Estimates, from a fitted model

Columns: ML-estimated forbidden gap [electronvolts]; ML-estimated rigidity [GPa]; ML-estimated highest optical phonon frequency [cm-1]; ML-estimated Debye temperature [kelvin]
RbSm2Ag3S5: 2.20 24.4 304 232
K5AlS4: 3.37 9.5 442 236
WSe1.4S0.6: 1.73 39.7 409 245
Cr0.67S1.6O0.4: 1.28 34.3 647 350
P63 In6Mg(SiSe7)2: 1.99 16.3 471 197
Li2Mg6Ti3W4O25: 3.48 65 911 498
Cu0.68Ag0.3InTe1.88S0.12: 0.89 17.9 248 183
RbBr0.2Cl0.8: 7.70 7.4 131 160
In15Ag3Sb2Te29: 0.58 13.4 198 160
Ag2Ga2GeS6: 2.73 20.6 422 253
R3c MnFe(EuO3)2: 1.52 67 645 410
ZnAl0.25Ga0.75PS: 2.64 42.5 437 380
AgAsO4: 2.02 15.0 898 231
K2Mo3Se3O16: 3.10 20.2 987 287
Bi14Mo5O36: 2.65 34.3 914 266
InAs0.72P0.28: 0.61 30.4 303 255
I-42d AgGa0.79In0.21Te2: 1.22 16.8 210 175
Ba2Zr3Si3O14: 5.61 56 1039 466
Ba2O2Se2Sn: 2.13 22.5 612 213
P63mc Ca4Br6O: 6.13 13.7 379 207
P-6c2 SrZr(GeO3)3: 5.18 42.8 913 429
BaHfP2O8: 6.51 40.0 1197 381
Si0.95Mn0.05: 0.72 61 499 579
SrCl1.92Br0.08: 7.39 15.1 202 242